Q: What does ML-r²SCAN give for N4Nb5Au [P4/mmm]?
A: The single-crystal elastic constant C44 is 86.5 GPa.

Task: estimate the ML-r²SCAN result for Cu8Pt4Re3 [I-42m].
Answer: single-crystal elastic constant C44 110.1 GPa

Q: What does ML-r²SCAN give for Cr2Ge2U [I4/mmm]?
A: The single-crystal elastic constant C44 is 59.1 GPa.

Q: What does ML-r²SCAN give for BPt5 [P2_1/c]?
A: The single-crystal elastic constant C44 is 35.4 GPa.

Q: What does ML-r²SCAN+rVV10 give for Ag2CdSe2SiTe2 [P3m1]?
A: The single-crystal elastic constant C44 is 10.0 GPa.

Task: estimate the ML-r²SCAN result for O5Po8Sn [Fdd2].
Answer: single-crystal elastic constant C44 9.3 GPa

Q: What does ML-r²SCAN give for AsGaMg2O6 [C2/c]?
A: The single-crystal elastic constant C44 is 86.3 GPa.

Q: What does ML-r²SCAN give for AgAu2Sn6 [C2/m]?
A: The single-crystal elastic constant C44 is 20.6 GPa.

Q: What does ML-r²SCAN give for MgCu3Ag5F11 [P-6m2]?
A: The single-crystal elastic constant C44 is 5.0 GPa.

Q: What does ML-r²SCAN give for Mn6Sc2Si6Y [P3m1]?
A: The single-crystal elastic constant C44 is 81.7 GPa.

Q: What does ML-r²SCAN give for CoRuS4 [P2_1/c]?
A: The single-crystal elastic constant C44 is 91.1 GPa.

Q: What does ML-r²SCAN give for Ge2NdRh [Cmcm]?
A: The single-crystal elastic constant C44 is 44.8 GPa.

Q: What does ML-r²SCAN give for Ge7Hf2In14Mg42Rh [P-3m1]?
A: The single-crystal elastic constant C44 is 26.7 GPa.

Q: What does ML-r²SCAN give for Cu3Pd3Rh2 [Pmmm]?
A: The single-crystal elastic constant C44 is 99.5 GPa.

Task: estimate the ML-r²SCAN result for RhYZn [Cmcm].
Answer: single-crystal elastic constant C44 38.8 GPa

Task: estimate the ML-r²SCAN result for B2O7Po2 [C2/m].
Answer: single-crystal elastic constant C44 39.6 GPa

Q: What does ML-r²SCAN give for CaCuZn2 [Cmcm]?
A: The single-crystal elastic constant C44 is 29.4 GPa.

Task: estimate the ML-r²SCAN+U+rVV10 and HSE06 result for Br10Cl24Mn11V2W2 [Cc].
Answer: single-crystal elastic constant C44 11.8 GPa

Q: What does ML-r²SCAN give for Ga4NiPd3Sr2 [P-4m2]?
A: The single-crystal elastic constant C44 is 31.4 GPa.

Task: estimate the ML-r²SCAN result for N2Sn3Sr9 [P-3m1].
Answer: single-crystal elastic constant C44 25.4 GPa

Q: What does ML-r²SCAN give for La5S2Se5 [C2/m]?
A: The single-crystal elastic constant C44 is 24.6 GPa.

Task: estimate the ML-r²SCAN result for HfRhFeAl5 [I4mm].
Answer: single-crystal elastic constant C44 104.7 GPa

Task: estimate the ML-r²SCAN result for Ni3Pd [Pm-3m].
Answer: single-crystal elastic constant C44 121.3 GPa

Q: What does ML-r²SCAN+rVV10 give for AgBa7Ga5Se15 [P31c]?
A: The single-crystal elastic constant C44 is 16.4 GPa.